Values estimated by a neural network for possibly hypothetical materials (not first-principles results):

When zirconium substituting for yttrium (Zr<sub>Y</sub>) in monoclinic YAl<sub>7</sub>N<sub>8</sub> [Cm] is calculated with ML-r2SCAN with HSE06 band edges (remark: further charges may be stable), the charge-state transition level (0/+1) referenced to the VBM is 4.12 eV.

When the hydrogen interstitial (H<sub>i</sub>) in orthorhombic ordered Hg<sub>0.5</sub>Cd<sub>0.5</sub>Te [Pmn2<sub>1</sub>] is calculated with ML-DD-RSH-CAM (remark: further charges may be stable), the charge-state transition level (0/+1) referenced to the VBM is 0.92 eV.

We ran ML-r2SCAN with HSE06 band edges on Sn on Cu's site in Cu2CdSiSe2S2 [C2] (remark: further charges may be stable) and found that its charge-state transition level (0/+1) referenced to the VBM is 1.66 eV.

We ran ML-r2SCAN with HSE06 band edges on the hydrogen interstitial (H<sub>i</sub>) in monoclinic lanthanum tungsten nitride (LaWN<sub>3</sub>) [P2<sub>1</sub>/m] (remark: further charges may be stable) and found that its charge-state transition level (0/+1) referenced to the VBM is 2.17 eV.